Source of all values: a machine-learned model estimating the named method's output, not calculations or measurements. Some random noise has been added.

The predicted relaxed work of separation (impurity left on the energetically preferred surface) for a film of Mo(110) on Pd-ended PdCoO2(0001) (delafossite structure) with a sheet density of 7.3e14 B atoms per cm² at the interface (remark: not checked against measurements), using surrogate r2SCAN, is 4.7 J/m2.
Within surrogate HSE06, the pair dissociation energy (energy needed to split the neutral pair into isolated neutral defects) for the first-neighbour pair formed by one W atom in an interstitial position and an interstitial S atom in zinc-blende ZnS comes to about 3.03 eV.
For a layer of Ir(001) on a substrate of rutile-type RuO2(110) with 8.9e14 C atoms per square centimetre sandwiched between them (remark: not checked against measurements), we find the surrogate r2SCAN relaxed work of adhesion to be 1.9 J/m².
For a complex of one Na atom in place of a host B atom and an empty As lattice site at nearest-neighbour separation in zinc-blende BAs (remark: all defects neutral), the pair binding energy at the surrogate HSE06 level of theory is about 3.08 eV.
System: interstitial Zn as a nearest neighbour of one Na atom in an interstitial position in α-quartz SiO2 (remark: all defects neutral); functional: surrogate HSE06; defect-defect binding energy: 0.7 eV.
With the surrogate r2SCAN functional, the best-site segregation energy for F at an interstitial site at the interface of LaNi3 (relaxed from COD 1539220) on Si(111) (remark: an idealized interface) works out to -2.33 eV.
The short answer is that the surrogate r2SCAN segregation energy for the ErSi/SiGe(001) heterointerface hosting B at a site normally held by Si (remark: an idealized interface) is about -0.8 eV.
What does surrogate r2SCAN give for the dopant segregation energy (best interface site relative to the semiconductor interior, negative if the interface is preferred) of a single Ni interstitial placed at the amorphous Sc0.9Al0.1O1.5-on-Si(001) interface (remark: an idealized interface; a learned potential made the glass)? -0.12 eV.
Using surrogate r2SCAN, we find that the work of separation (relaxed separated slabs minus the joined interface, per unit area, with the impurity on its preferred side) for the Mo(110)-on-rutile-type SiO2(100) interface carrying 7.5 S atoms per square nanometre (remark: not checked against measurements) is about 0.1 J/m2.
Within the surrogate HSE06 approximation, the incremental binding energy (separate cluster and interstitial minus the combined complex, all neutral) for an extra Ru atom between lattice sites attached to a dopant-vacancy complex of composition In4V in germanium takes the value 2.0 eV.
We consider the nearest-neighbour configuration of Nb occupying one Si site and Ru on a host lattice site in silicon, for which the surrogate HSE06 binding energy (drop in energy from two distant neutral defects to one neutral pair) is about 2.5 eV.
Method: surrogate HSE06; property: neutral-state binding energy; structure: AlAs (F-43m) containing Re occupying one Al site and a single Pd interstitial as nearest neighbours; value: 1.10 eV.
